Task: estimate the ML-r²SCAN and r²SCAN+rVV10 result for Ca3Sc14Bi6Se6S27 (R-3m).
Answer: electronic permittivity 7.81

Q: What does ML-HSE06 hybrid DFT give for ZnTeO3 (Pnma)?
A: The electronic permittivity is 4.51.

Task: estimate the ML-r2SCAN meta-GGA result for Cd8Ga7ScP8O8 (P1).
Answer: electronic permittivity by r2SCAN 7.59

Q: What does ML-HSE06 hybrid DFT give for Ba2ZnSe2F2 (P-4m2)?
A: The electronic permittivity is 4.37.

Q: What does ML-HSE06 hybrid DFT give for BiSc3(BO3)4 (R32)?
A: The electronic permittivity is 3.62.

Q: What does ML-HSE06 hybrid DFT give for Sr2Cr2Tc2BiSbO12 (P21/c)?
A: The electronic permittivity is 6.01.

Q: What does ML-HSE06 hybrid DFT give for Ca6AsP2N (P21/c)?
A: The electronic permittivity is 6.81.

Task: estimate the ML-HSE06 hybrid DFT result for BaCa2As2O8 (R-3).
Answer: electronic permittivity 3.09